These notes report only estimates from a machine-learned model of what the named methods would give, not calculations or measurements. Some random noise has been added.

The table lists the ML-estimated r2SCAN segregation energy (minimum dopant energy over interface sites minus its energy within the semiconductor) for interstitial sodium at the Pt₃Si/SiGe (001) interface (remark: an idealized interface) as -0.9 eV.
Result for the complex formed by a nitrogen monovacancy and a silver atom occupying a boron lattice site (V_N–Ag_B) in c-boron nitride, ML-estimated HSE06 level, binding energy (positive if they attract) (between neutral defects): about 8.9 eV.
The value we adopt for the ML-estimated r2SCAN work of separation of RhSi (110) coated with In (101), with chlorine at 0.60 monolayer coverage at the boundary (remark: not checked against measurements) is about 0.5 J m-2.
When TiN (001) on Mo-terminated Mo₃Si (110) with nitrogen at a coverage of 1/3 ML where the two meet (remark: this method has passed no lab check, and failed one on pairs that react) is treated with ML-estimated r²SCAN+rVV10, the work of adhesion (energy per area to part the interface into relaxed surfaces, leaving the impurity where the energy is lower) is 2.08 J m-2.
Using ML-estimated r2SCAN, we find that the solute segregation energy (energy with the dopant at its preferred interface site less that with it in the semiconductor) for the CaSi/Ge (001) heterointerface hosting niobium at an interstitial site (remark: an idealized interface) is -1.5 eV.
Within ML-estimated HSE06, the binding energy (positive if they attract) (between neutral defects) for the complex formed by substitutional Zn on the B site and a H interstitial in hexagonal BN comes to about 5.16 eV.
ML-estimated HSE06 puts the complex binding energy (neutral defects, positive if bound) for H on Se's site next to interstitial Zr in zinc-blende ZnSe (F-43m) at about 2.1 eV.
For reference, the ML-estimated HSE06 complex binding energy for neutral defects (positive = bound) for Ge on Si's site next to interstitial Ag in diamond cubic Si (Fd-3m) is about -0.18 eV.
Estimated segregation energy (best interface site versus semiconductor bulk, negative values favour pile-up) for interstitial vanadium at the boundary between SiGe (110) and a film of Gd (hcp) (remark: an idealized interface) (ML-estimated r2SCAN): about -3.3 eV.
Result for the YGa₆ (relaxed from COD 1523759)/Si (111) heterointerface hosting phosphorus at a site normally held by Si (remark: an idealized interface), ML-estimated r2SCAN level, interface segregation energy: -0.9 eV.
The binding energy (positive if they attract) (between neutral defects) obtained with ML-estimated HSE06 for the Ag-N pair (Ag_{Ge}–N_{i}) in diamond-cubic germanium (Fd-3m) is 1.0 eV.
Property: film-substrate work of separation (including relaxation, with the impurity remaining on the surface where it is more stable); system: a film of Au (001) on VB (111) with boron at an areal density of 3.8 nm^-2 at the interface (remark: not checked against measurements); ML-estimated r2SCAN value: 2.4 J m-2.
For reference, the ML-estimated r²SCAN+rVV10 work of separation (relaxed, with the impurity staying on whichever surface gives the lower energy) for NiAl (110) on B-terminated YB₂ (0001) with fluorine at a coverage of 0.38 ML trapped beneath the film (remark: this method has passed no lab check, and failed one on pairs that react) is 2.1 J m-2.
As for the SbN2V cluster in silicon-I, the full dissociation energy (cost of separating the cluster into a vacancy and individual dopants, all neutral) with ML-estimated HSE06 comes out at 7.1 eV.
For the complex formed by Te at the As position and Sc at an interstitial site (Te_As–Sc_i) in B3 aluminum arsenide, ML-estimated HSE06 gives the association energy (> 0 is attractive) for neutral defects as 0.0 eV.
The ML-estimated HSE06 data give the binding energy of the complex (isolated defects minus complex) for neutral pair from neutral constituents for the complex formed by an interstitial tantalum atom and a molybdenum-for-lanthanum substitution in rhombohedral AlLaO3 as about 6.4 eV.
For Nb on Si's site next to Sr on Si's site in diamond cubic Si (Fd-3m), the ML-estimated HSE06 binding energy of the complex (positive means attraction) for neutral pair from neutral constituents is 3.5 eV.
